Estimates from a network trained on simulations for known or invented materials:

orthorhombic Nd2Nb3Si4 (space group Pnma) by ML-DFT-PBEsol → rigidity modulus 88 GPa
orthorhombic YbCu (space group Pnma) by ML-DFT (r2SCAN) → rigidity modulus 22.9 GPa